Rough figures, taken from calculations and perturbed at random.

Note that the approximate r²SCAN+rVV10 unrelaxed work of separation for monolayer InSe on Pt(100) is 1.05 J/m².
Our approximate r²SCAN+rVV10 estimate of the unrelaxed work of separation for a NiAl(110) contact to 1L HfS2 is 0.8 J/m².
We report the approximate r2SCAN unrelaxed work of separation for a crystalline WC gate on amorphous Al2O3, with 2 interfacial O atoms per nm² (remark: a learned potential made the glass) as 1.71 J/m².
According to approximate r2SCAN, the unrelaxed work of separation for largely disordered NiSr on amorphous HfO2 (remark: a learned potential made the glass) equals 3.1 J/m².
The approximate r²SCAN+rVV10 value of the unrelaxed work of separation for a W(100) contact to 1L GaS (remark: the sheet didn't stay whole) is 4.6 J/m².
Question: For a crystalline Hf gate on amorphous ZrO2, with 2 interfacial O atoms per nm² (remark: a learned potential made the glass), what is the unrelaxed work of separation in approximate r2SCAN? Answer: 4.4 J/m².
This section concerns Hf3V on amorphous ZrO2 (remark: a learned potential made the glass), whose unrelaxed work of separation in approximate r2SCAN is 4.1 J/m².
[approximate r²SCAN+rVV10] The unrelaxed work of separation for a Pd(110) contact to 1L BiOI is about 1.34 J/m².
We consider a largely disordered Tl3Ta gate on amorphous HfSiO4 (remark: a learned potential made the glass), for which the approximate r2SCAN unrelaxed work of separation is 0.45 J/m².
For reference, the approximate r2SCAN unrelaxed work of separation for a crystalline Al3W gate on amorphous HfO2 (remark: a learned potential made the glass) is 2.42 J/m².
Here the unrelaxed work of separation for a crystalline Re3Ti gate on amorphous ZrO2, with 4.5 interfacial O atoms per nm² (remark: a learned potential made the glass) is given by approximate r2SCAN as about 3.29 J/m².
Entry for monolayer GaSe on Sc(0001) (remark: the sheet didn't stay whole): approximate r²SCAN+rVV10 unrelaxed work of separation = 4.70 J/m².
Note that the approximate r²SCAN+rVV10 unrelaxed work of separation for a ZrC(100) contact to 1L α-In2Se3 (octahedral In down) is 0.47 J/m².
According to approximate r2SCAN, the unrelaxed work of separation for a largely disordered CaRu gate on amorphous ZrO2, with 4.5 interfacial O atoms per nm² (remark: a learned potential made the glass) equals 3.31 J/m².
